Estimates for ideal, clean interfaces

Q: What does surrogate r2SCAN+rVV10 give for TaSi2(10-11) [P6_422] on Ni3Ge(100) [Pm-3m]?
A: The W_sep is 5.46 J m-2.

Task: estimate the surrogate r2SCAN+rVV10 result for Pm-3m LaZn(110) on P-43m Cu3NbS4(110) (remark: this method failed a lab check: work of separation).
Answer: W_sep 1.74 J m-2